At the ML-HSE06 hybrid DFT level, As on N's site in Na3InN2 (space group P21/c) (remark: further charges may be stable) shows a transition level above valence band (+1/0) of 0.54 eV.
At the ML-HSE06 hybrid DFT level, Ni incorporated on the In sublattice (Ni(In)) in InSeO4H (space group P-1, no. 2) (remark: further charges may be stable) shows a transition level above valence band (+1/0) of 0.44 eV.
At the ML-r2SCAN+rVV10 with HSE06 band edges level, O incorporated on the Se sublattice (O(Se)) in InBiSe3 (space group R3m, no. 160) (remark: further charges may be stable) shows a transition level above valence band (+1/0) of 0.01 eV.
At the ML-DD-RSH-CAM level, Si on Mg's site in Mg2SiSe4 (space group Pnma) (remark: further charges may be stable) shows a transition level above valence band (+1/0) of 1.59 eV.
At the ML-r2SCAN with HSE06 band edges level, a Sc interstitial (Sc(i)) in ScGeTaO6 (space group P4_2nm, no. 102) (remark: further charges may be stable) shows a transition level above valence band (+1/0) of 3.88 eV.
According to ML-r2SCAN with HSE06 band edges, a vacant N site (Va(N)) in InBN2 (space group I4_1/amd, no. 141) (remark: further charges may be stable) has a transition level above valence band (+1/0) of 2.07 eV.
According to ML-r2SCAN with HSE06 band edges, interstitial Mg in NaMgPO4 (space group P21/c) (remark: further charges may be stable) has a transition level above valence band (+1/0) of 5.47 eV.
According to ML-DD-RSH-CAM, a vacant N site (Va(N)) in C5H5LiClN3O3 (space group P2_12_12, no. 18) (remark: further charges may be stable) has a transition level above valence band (+1/0) of 2.92 eV.
According to ML-HSE06 hybrid DFT, a H interstitial defect (H(i)) in ordered W0.5Mo0.5S2 (space group Amm2, no. 38) (remark: further charges may be stable) has a transition level above valence band (+1/0) of 1.00 eV.
According to ML-HSE06 hybrid DFT, a H interstitial defect (H(i)) in Cd3SeS2 (space group Fdd2, no. 43) (remark: further charges may be stable) has a transition level above valence band (+1/0) of 1.87 eV.
At the ML-r2SCAN with HSE06 band edges level, a Sm dopant on a Mg site in Mg2SiS4 (space group #62) (remark: further charges may be stable; 4f levels left out) shows a transition level above valence band (+1/0) of 3.19 eV.
According to ML-HSE06 hybrid DFT, F incorporated on the O sublattice (F(O)) in magnesium selenite (MgSeO3) (space group Pnma, no. 62) (remark: further charges may be stable) has a transition level above valence band (+1/0) of 2.46 eV.
According to ML-r2SCAN with HSE06 band edges, Cl incorporated on the O sublattice (Cl(O)) in calcium molybdate (CaMoO4) (space group P2/c, no. 13) (remark: further charges may be stable) has a transition level above valence band (+1/0) of 3.11 eV.
According to ML-r2SCAN with HSE06 band edges, a vacant Si site (Va(Si)) in Tl2Si2O7 (space group C2/m, no. 12) (remark: further charges may be stable) has a transition level above valence band (+1/0) of 1.77 eV.
According to ML-DD-RSH-CAM, a Mg interstitial (Mg(i)) in Bi4Mg5Ba (space group P-3m1, no. 164) (remark: further charges may be stable) has a transition level above valence band (+1/0) of 0.54 eV.
At the ML-r2SCAN with HSE06 band edges level, interstitial O in Gd2O3 (space group R-3m) (remark: further charges may be stable) shows a transition level above valence band (+1/0) of 0.56 eV.